# Output of a DFT surrogate for real and hypothetical materials (not calculations)

[ML-r2SCAN+rVV10 with HSE06 band edges] 1L-PtTe2/tin(101) (remark: this method failed a lab check): barrier height ΦBn = 0.70 eV